Estimates, from a fitted model

For each compound: ML-estimated band gap [eV]; ML-estimated low-frequency dielectric constant; ML-estimated Debye temperature [K]; ML-estimated heat of formation [eV/atom]
C0.95Al0.05 (space group Fd-3m) | 3.35 6.7 1443 0.05
CsGaSn2Te6 | 1.06 13.8 138 -0.49
Sr2Mg2Bi2O (space group P63/mmc) | 0.58 20.6 242 -1.37
Ca0.9Mg0.1F2 | 11.23 7.6 492 -4.21
LiCr2Cl5 | 2.59 7.1 239 -1.56
RbBiP2S6 | 2.32 15.9 196 -0.61
AgO6S2Sc | 4.26 8.6 302 -1.86
Na2CdSi | 0.64 19.1 254 -0.10
Sr3Bi3Se6Cl2F9 | 1.77 20.1 203 -2.14
Sr4Hf3S10 | 1.80 42.1 292 -2.08
Ce15C8N25 | 3.13 17.3 354 -1.40
Cs6CoSe4 | 1.98 7.9 117 -1.16
SbSeCl | 1.96 48.7 165 -0.56
Cu2CdGeS0.6O3.4 | 1.86 10.5 308 -1.16
HNi0.8Co0.2O2.058 (space group P63/mmc) | 1.21 11.9 467 -1.12
Ta2Mn3Ni3Bi8O26 | 1.88 54 330 -1.74
Cu0.7Tl0.3InTe2 | 0.90 15.1 173 -0.34
Mn0.3Co0.7S1.33 | 0.49 13.8 382 -0.62
In0.76Ni0.24TaO4 | 4.01 23.9 437 -2.59
Na5P(S2Cl)2 (space group Amm2) | 3.65 8.1 266 -1.34
O0.85S0.15 | 4.91 3.41 187 -0.32
Na0.7Cu1.22O0.78N0.3 | 1.93 10.2 298 -0.73
NaYb0.4In0.6O2 | 3.51 12.6 423 -2.38
CuC0.92S0.952Br0.08N0.952 | 3.80 5.2 253 0.15